Estimated by a model fitted to DFT

Q: What does ML-estimated hybrid DFT (HSE06) give for migration of the C interstitial in θ-Al2O3 (charge state +2)?
A: The migration barrier is 1.18 eV.

Task: estimate the ML-hybrid DFT (HSE06) result for the Be(Zr)–Ga(O) complex in monoclinic ZrO2.
Answer: binding energy of the complex (Be(Zr)^{-2} + Ga(O)^{-2} ⇌ (Be(Zr)-Ga(O))^{-4}, energy released on pairing) 0.24 eV

Task: estimate the ML-predicted hybrid DFT (HSE06) result for the La(Hf)–Ni(i) complex in monoclinic HfO2.
Answer: binding energy of the complex (La(Hf)^{-1} + Ni(i)^{+1} ⇌ (La(Hf)-Ni(i))^{0}, energy released on pairing) 0.51 eV

Q: What does ML-estimated DFT (r2SCAN) give for Ta migration by the interstitial mechanism in SiC in F-43m (3C, charge +2)?
A: The migration barrier is 1.83 eV.